According to ML-r²SCAN, the Ir_Ba + Ba_Ir antisite pair in Ir2Ba [Fd-3m] (charge: 0) has an energy to exchange two nearby atoms of 4.0 eV. At the ML-r²SCAN level, a Fe2Tc(0001) slab [P-3m1] shows a surface energy of 2.6 J/m2. At the ML-PBEsol level, Pt5Fe13Al3K [P-43n] shows a phonon-limited resistivity at 300 K of 35 μΩ cm. According to ML-r²SCAN, Fe3GdB2 [P6/mmm] has a bulk modulus of 161 GPa. At the ML-r²SCAN with HSE06 band edges level, B_Y in Y2BaSi2O7F2 [P-1] (remark: further charges may be stable) shows a transition level above valence band (+1/0) of 1.3 eV. According to ML-r²SCAN, a-Hf0.59Si0.18Y0.14Zr0.09O1.93 (remark: a learned potential made the glass) has a static dielectric constant of 16. At the ML-r²SCAN+U and HSE06 level, Sc2ZnGeO6 [P-1] shows an electronic permittivity of 3.7. According to ML-HSE06 + SOC, Si0.5Ge0.5/Si0.8125Ge0.1875 on Si0.75Ge0.25(001) (remark: this method failed a lab check) has an electron barrier from the first layer into the second of -0.2 eV. At the ML-r²SCAN level, Tl4Ag3AuTi2Te8 [P222] shows a shear modulus of 10 GPa. According to ML-r²SCAN+rVV10 with HSE06 band edges, Fd-3m LaRh2(111) on Pnma LaInO3(110) (remark: this method failed a lab check) has an electron barrier of 1.2 eV. According to ML-r²SCAN+rVV10, Zr3Se5 [P31m] has an energy of formation of -1.6 eV/atom. At the ML-r²SCAN+rVV10 level, Ag(110) covered by LaCd(110) (remark: this method failed a lab check) shows a work of separation of 2.1 J/m². According to ML-r²SCAN, Sc5Pd5Y2 [Pmmm] has an estimated band gap of 0.0 eV. According to ML-RPBE, an AgPt2Cs2(0001) slab [R-3m] has an adsorption energy of H by RPBE of 0.0 eV. According to ML-r²SCAN+rVV10 with HSE06 band edges, the In(101)/KCl(110) interface has an electron barrier of 2.5 eV. According to ML-r²SCAN+rVV10 with HSE06 band edges, the V(110)/LiGaO2(100) interface has an electron barrier of 0.8 eV. According to ML-r²SCAN with HSE06's shift, a-Ge33S4Se63 (remark: a learned potential made the glass; this method failed a lab check) has an estimated Tauc gap of 1.6 eV. According to ML-r²SCAN+rVV10, amorphous Ti55Mg45 oxide (remark: a learned potential made the glass) has a density of 3.6 g/cm³. At the ML-r²SCAN+rVV10 level, AlAgTeSe [Cc] (remark: without LO-TO splitting) shows a top optical phonon of 353 cm-1. According to ML-r²SCAN, a-Si0.88Al0.12O1.94 (remark: a learned potential made the glass) has a formation energy of -2.9 eV/atom. At the ML-r²SCAN level, the (107) surface of Ga2Au5 [I4/mmm] shows a work function of 4.8 eV. At the ML-r²SCAN+rVV10 level, Lu3BiSe6 [R-3] (remark: without LO-TO splitting) shows a top optical phonon of 211 cm-1. According to ML-HSE06, IrMnBiO6 [P42nm] has an estimated band gap of 0.2 eV. According to ML-r²SCAN+rVV10 with HSE06 band edges, the MgAg(100)/cubic CdSe(110) interface (remark: this method failed a lab check) has an electron barrier of -0.1 eV. According to ML-r²SCAN, Al3NiGe3 [P3m1] has an energy of formation of -0.1 eV/atom. According to ML-r²SCAN+rVV10 with HSE06 band edges, the PtTe2(0001)/NdGaO3(001) interface (remark: this method failed a lab check; 4f levels left out) has an electron barrier of 2.8 eV. At the ML-r²SCANh level, ZnNi24Mg11O36 [Cmmm] shows an estimated band gap of 4.2 eV. At the ML-r²SCAN level, BrS [I41/a] shows an electronic permittivity of 4.5. At the ML-r²SCAN+rVV10 with HSE06 band edges level, Fm-3m Mg2Ge(111) on I-42d SiO2(001) shows a valence offset (film less substrate) of 5.3 eV. According to ML-HSE06, SnPdCuLaAs [Cmcm] has an estimated band gap of 0.0 eV. At the ML-r²SCAN+U level, NiSrO2 [Pmmm] shows a hole mass of 1.4 m_e. According to ML-HSE06, TlYTeS [R3m] has an estimated band gap of 1.4 eV.